Surrogate-model predictions

compound  theory  remark  work per unit area to separate the interface into two free surfaces [J/m2]
orthorhombic Ti6Ge5 (011)/orthorhombic LaScO3 (111)  ML-predicted r²SCAN+rVV10  this method failed a lab check: work of separation  2
pyroxene-type BiGaO3 (100)/orthorhombic PbBr2 (001)  ML-predicted r²SCAN+rVV10  -  0.4
P42/mnm RuIn3(001) on Pn-3m Ag2O(100)  ML-predicted r²SCAN+rVV10  -  2.7
β-Ta2N (10-10)/tetragonal SnO2 (100)  ML-predicted r²SCAN+rVV10  this method failed a lab check: work of separation  3.6
hexagonal AlB2 (10-11)/hexagonal Hf (0001)  ML-predicted r²SCAN+rVV10  -  4.4
tetragonal Ti5Te4 (110)/tetragonal NbPd3 (112)  ML-predicted r²SCAN+rVV10  -  1.9
CsCl-type TmTl (110)/tetragonal TiAl3 (112)  ML-predicted r²SCAN+rVV10  -  2.3
P6/mmm ZrB2(10-11) on R-3 BaSnF6(01-12)  ML-predicted r²SCAN+rVV10  this method failed a lab check: work of separation  1.5